Rough figures, taken from calculations and perturbed at random.

The approximate HSE06 data give the metastable (5+/6+) thermodynamic transition level below the conduction band edge for the point defect S_O in bixbyite In2O3 (remark: the host may rearrange around S_O(+6); S_O(+6) may not be converged) as about 1.2 eV.
For the binding energy for neutral defects (energy released on pairing) for V_Ga–C_N in α-GaN (remark: C_N–v_Ga(0) can rearrange into a lower defect; C_N–v_Ga can rearrange into a lower defect), the approximate HSE06 value is 3.18 eV.
Modelling Ge_Al–Ga_Al in corundum (Al2O3) with approximate PBE0, one finds that the binding energy for Ga_Al^0 + Ge_Al^+ → (Ga_Al-Ge_Al)^+ (energy released on pairing) is 0.10 eV.
The value we adopt for the approximate HSE06 peak energy of the highest guest-atom jump of Sb migration by the vacancy mechanism in AlAs (F-43m, zinc-blende, on As's site, paired with a vacancy of As, charge +1) (remark: The lowest form's or the saddle's largest moves, in the smaller cell and then in HSE06, add up to over 0.8 Å, so HSE06's value is less sure) is about 2.08 eV.
